Estimated by a model fitted to DFT

aluminum(001) bonded to sodium chloride (001) (rock salt type)
functional: ML-predicted r2SCAN+rVV10
remark: this method failed a lab check: a work of adhesion's change between two substrates
interfacial cleavage energy: 0.27 J/m2

Fm-3m Ir(100) on P63/mmc ZrNi3(10-10)
functional: ML-predicted r2SCAN+rVV10
work of separation (WoS): 5.64 J/m2